According to ML-r²SCAN, intermetallic Sc$_{2}$Pd$_{3}$AlSn$_{4}$ (P$\bar{4}$m2, no. 115) has a figure of merit ρ$_{0λ}$ of 25.3 ×10⁻¹⁶ Ω m².
According to ML-r²SCAN, CaGa2 (Imma) has a figure of merit ρ$_{0λ}$ of 28.0 ×10⁻¹⁶ Ω m².
At the ML-r²SCAN level, LaAu4Si (Cmcm) shows a figure of merit ρ$_{0λ}$ of 18.4 ×10⁻¹⁶ Ω m².
According to ML-r²SCAN, GaTi$_{2}$Ir$_{2}$CuAl$_{2}$ (P$\bar{4}$m2, no. 115) has a figure of merit ρ$_{0λ}$ of 25.7 ×10⁻¹⁶ Ω m².